Learned estimates of DFT results for materials that may not exist:

[ML-HSE06] PbCu7W8O32 in C2, (010) surface, from the bulk band edges: VBM depth below vacuum = 7.87 eV